According to ML-DFT-r2SCAN, trigonal PuScCdO6 (P-31c, No. 163) has a mean longitudinal optical phonon energy of 55.4 meV.
According to ML-DFT-r2SCAN, triclinic GaZr3Hf3BN10 (P-1, No. 2) has a mean longitudinal optical phonon energy of 71.1 meV.